Machine-learning estimates, not calculations

cubic Li3Sb(100)/sodalite-type Ca4Al6O13(100) stack by ML-predicted r²SCAN+rVV10 -> interface separation energy 1.34 J/m²
cubic YB12(100)/α-Ta(100) stack by ML-predicted r²SCAN+rVV10 -> interface separation energy 5.51 J/m²
AlB2-type ThNi2(0001)/α-Ti3AlC2(0001) stack by ML-predicted r²SCAN+rVV10 -> interface separation energy 4.75 J/m²
Im-3m Na(110) on I4/mmm Ba2ZrO4(001) by ML-predicted r²SCAN+rVV10 (remark: this method failed a lab check: work of separation) -> interface separation energy 0.39 J/m²
V(110) on top of LaInO3(010) by ML-predicted r²SCAN+rVV10 (remark: this method failed a lab check: a work of adhesion's change between two substrates) -> work of interfacial separation per unit area 3.91 J/m²
hexagonal MoN(10-10)/rock-salt PaAs(100) stack by ML-predicted r²SCAN+rVV10 -> interface separation energy 2.88 J/m²
B2 TbMg(110)/columbite CaNb2O6(100) stack by ML-predicted r²SCAN+rVV10 (remark: this method failed a lab check: work of separation) -> interface separation energy 0.79 J/m²
I-42d AgAlSe2(103) on P63mc AlN(10-10) by ML-predicted r²SCAN+rVV10 -> interface separation energy 0.88 J/m²
P6/mmm LaGa2(10-12) on Fm-3m Co2FeAl(110) by ML-predicted r²SCAN+rVV10 -> interface separation energy 2.49 J/m²
tetragonal MnAl(001)/cubic V3Si(111) stack by ML-predicted r²SCAN+rVV10 -> interface separation energy 4.35 J/m²
bcc Mo(110)/hexagonal La(0001) stack by ML-predicted r²SCAN+rVV10 -> interface separation energy 3.13 J/m²
fcc Pd(110)/tetragonal AgAlSe2(103) stack by ML-predicted r²SCAN+rVV10 (remark: this method failed a lab check: work of separation) -> interface separation energy 2.49 J/m²
tetragonal InGaSb2(001) [zincblende (100)]/hexagonal MnTe(10-10) stack by ML-predicted r²SCAN+rVV10 -> interface separation energy 0.54 J/m²
fcc Co(110)/hexagonal Nb3Te4(10-10) stack by ML-predicted r²SCAN+rVV10 -> interface separation energy 2.1 J/m²
bcc Cr(110)/orthorhombic BaZnF4(010) stack by ML-predicted r²SCAN+rVV10 (remark: this method failed a lab check: work of separation) -> interface separation energy 0.77 J/m²
hexagonal Ru(10-11)/tetragonal Hf2Ge(112) stack by ML-predicted r²SCAN+rVV10 -> interface separation energy 4.58 J/m²
Imm2 SrSi6N8(100) on R-3m KNdTe2(10-14) by ML-predicted r²SCAN+rVV10 -> interface separation energy 1.18 J/m²
P-6m2 TaN(10-11) on P21/c MoO2(100) by ML-predicted r²SCAN+rVV10 -> interface separation energy 3.36 J/m²
Ag(001) on top of WSi2(101) by ML-predicted r²SCAN+rVV10 (remark: this method has passed no lab check, and failed one on pairs that react) -> work of interfacial separation per unit area 2.32 J/m²
B1 NaI(100)/tetragonal NiF2(100) stack by ML-predicted r²SCAN+rVV10 -> interface separation energy 0.54 J/m²
hexagonal Sr(10-10)/η′-Cu6Sn5(001) stack by ML-predicted r²SCAN+rVV10 -> interface separation energy 1.78 J/m²
Fm-3m LaH2(111) on F-43m NiMnSb(100) by ML-predicted r²SCAN+rVV10 -> interface separation energy 2.11 J/m²
tetragonal MoO2(101)/rhombohedral SrSn2As2(0001) stack by ML-predicted r²SCAN+rVV10 -> interface separation energy 0.79 J/m²
hexagonal Mg(10-11)/cubic FeCo(110) stack by ML-predicted r²SCAN+rVV10 -> interface separation energy 2.73 J/m²